Source of all values: a machine-learned model estimating the named method's output, not calculations or measurements. Some random noise has been added.

System: the Ru(0001)/ε-TaN-type TaN(11-20) junction incorporating 4.8 atoms of C per square nanometre (remark: this method has passed no lab check, and failed one on pairs that react); functional: ML-estimated r2SCAN+rVV10; separation energy per unit area (after relaxation, impurity kept on the side that minimizes the energy): about 2.04 J/m².
Evaluating the neutral binding energy (referenced to the two isolated neutral defects, positive if pairing is favoured) for the nearest-neighbour configuration of substitutional Zr on the Cd site and Bi at a site normally held by Te in CdTe with ML-estimated HSE06 gives about 1.59 eV.
In this work, the pair binding strength (energy by which the neutral pair lies below its separate neutral constituents) for SiGe, ordered as zinc blende (the real alloy is random) containing Ga at a site normally held by Ge and an interstitial C atom as nearest neighbours at the ML-estimated HSE06 level is about 1.0 eV.
ML-estimated r2SCAN segregation energy (energy change on moving the dopant from inside the semiconductor to its most stable interface site) for the Ru_i defect at the boundary between Ge(110) and a film of TiNiGa (remark: an idealized interface): about -2.84 eV.
Our ML-estimated HSE06 estimate of the neutral-pair binding energy (positive when the pair is more stable than its separate neutral parts) for a defect pair in LaAlO3 (R-3c) with the Cd-on-La substitution next to the O vacancy is 4.39 eV.
Going by ML-estimated HSE06, the neutral complex binding energy for the first-neighbour pair formed by interstitial H and interstitial Nb in SiGe, ordered as zinc blende (the real alloy is random) should be 1.48 eV.
Estimated trapping energy (energy released when the neutral cluster binds one more neutral interstitial) for Zn at an interstitial site trapped by the Sn4V complex in Si (Fd-3m) (ML-estimated HSE06): 1.8 eV.
The ML-estimated r2SCAN+rVV10 number for the work of separation (relaxed, with the impurity staying on whichever surface gives the lower energy) of Cu(111) on Al2O3(0001) (corundum structure) with Zr at a dose of 5.1e14 cm^-2 between them (remark: this method failed a lab check: a work of adhesion's change between two substrates) is about 2.8 J/m2.
For the vacancy-dopant cluster binding energy (amount by which the neutral cluster lies below all its isolated neutral parts) of a vacant site bordered by one Mg and three C in substitutional positions in Ge (Fd-3m), ML-estimated HSE06 yields about 2.60 eV.
Density functional theory with ML-estimated HSE06 puts the defect-pair binding energy (all species neutral, positive for attraction) for the Cl interstitial in the first coordination shell of Mn at a site normally held by C in C at 2.6 eV.
For the relaxed separation energy per unit area of an overlayer of Ag(001) on corundum-type In2O3(0001) with a sheet density of 5.1e14 H atoms per cm² at the buried interface (remark: this method failed a lab check: a work of adhesion's change between two substrates), ML-estimated r2SCAN+rVV10 yields 0.6 J/m².
For the YGe (CrB type)/Si(001) interface with a single Na interstitial (remark: an idealized interface), we find the ML-estimated r2SCAN segregation energy (energy change on moving the dopant from inside the semiconductor to its most stable interface site) to be -0.7 eV.
Evaluating the relaxed work of adhesion for a film of Ag(001) on SiO2(0001) (quartz structure) with B at a coverage of 2/3 ML at the interface (remark: not checked against measurements) with ML-estimated r2SCAN gives 0.15 J/m².
For reference, the ML-estimated HSE06 defect-pair binding energy (all species neutral, positive for attraction) for the 1NN complex of Li at a site normally held by Al with the Si-on-O substitution in Al2O3 (R-3c) is 4.23 eV.
For one Co atom in an interstitial position next to the P-on-Si substitution in silicon, ML-estimated HSE06 gives the defect-pair binding energy (all species neutral, positive for attraction) as 0.40 eV.
